Read every value below as a machine-learned estimate of what the stated method would give, not as a calculation or measurement. Some random noise has been added.

The dopant segregation energy (positive if the dopant prefers the semiconductor interior to every interface site) obtained with estimated r2SCAN for substitutional Sb on the Si site at the junction of Sb and Si(111) (remark: an idealized interface) is -0.5 eV.
In the case of S at a site normally held by O in the first coordination shell of Mo at a site normally held by Ge in rutile GeO2, the binding energy (separated minus paired, all defects neutral) from estimated HSE06 is about 0.7 eV.
The estimated HSE06 binding energy (neutral pair relative to its separate neutral parts, positive if bound) for a complex of Mn at a site normally held by Si and the Ag_Ge substitutional defect at nearest-neighbour separation in SiGe is 0.4 eV.
Estimated r2SCAN predicts the relaxed work of separation for the Rh(111)/antifluorite-type Li2O(111) boundary decorated with S at 0.54 monolayer coverage (remark: not checked against measurements) to be about 0.4 J/m2.
The table lists the estimated r2SCAN impurity-modified work of separation for the Bi(0001)/Al-ended 211 MAX-type V2AlC(0001) stack with 8.7 Cl atoms per square nanometre between the layers (remark: not checked against measurements) as 0.1 J/m².
In the case of interstitial Co and the O interstitial on neighbouring sites in germanium, the pair binding energy (neutral charge states, negative if unbound) from estimated HSE06 is 0.6 eV.
The table lists the estimated HSE06 pair binding energy (neutral charge states, negative if unbound) for a substitutional Ca atom paired with a vacancy left by a missing Ge atom at nearest-neighbour distance in germanium as 2.99 eV.
As for Ti(0001) on WC-ended W2C(110) (ζ-Fe2N structure) with C at 1/3 monolayer coverage where the two meet (remark: this method has passed no lab check, and failed one on pairs that react), the work of separation (relaxed separated slabs minus the joined interface, per unit area, with the impurity on its preferred side) with estimated r2SCAN+rVV10 comes out at about 5.1 J/m².
System: the Cu/SiGe(110) interface with S on the Si sublattice (remark: an idealized interface); functional: estimated r2SCAN; segregation energy (negative when the best interface site is more stable than a site inside the semiconductor): -2.2 eV.
For reference, the estimated HSE06 association energy (energy released on pairing, with all species neutral) for the first-neighbour pair formed by one Ni atom in place of a host Mo atom and a single Au adatom in monolayer MoS2 is 1.4 eV.
For the first-neighbour pair formed by Sb substituting for S and F occupying one S site in bulk 2H-MoS2, estimated HSE06 gives the binding energy (separated minus paired, all defects neutral) as 0.79 eV.
Next is fluorite CeO2 containing one H atom in place of a host O atom and an extra Ni atom between lattice sites as nearest neighbours, where estimated HSE06 puts the neutral complex binding energy at 2.1 eV.
Turning to the nearest-neighbour pair of the Bi_O substitutional defect and the Y_Cu substitutional defect in cuprite Cu2O, the estimated HSE06 binding energy (neutral pair relative to its separate neutral parts, positive if bound) amounts to about 0.44 eV.
The estimated r2SCAN functional places the interface segregation energy for the Ge-on-Si substitution at the interface of NiGe on Si(110) (remark: an idealized interface) at 0.1 eV.
Based on estimated HSE06, the pairing energy (isolated neutral defects minus neutral pair, positive if bound) for the O monovacancy in the first coordination shell of one Cl atom in place of a host O atom in litharge-type SnO is estimated at about 0.6 eV.
In the estimated r2SCAN description of Mg on the Si sublattice located at the Si(001)/YPb2 boundary (remark: an idealized interface), the interfacial segregation energy (energy at the preferred interface site, taking the semiconductor interior as zero) is -2.33 eV.
Modelling the Cr_i defect where Ca5Ge3 meets Si(001) (remark: an idealized interface) with estimated r2SCAN, one finds that the segregation energy (negative when the best interface site is more stable than a site inside the semiconductor) is about -1.2 eV.
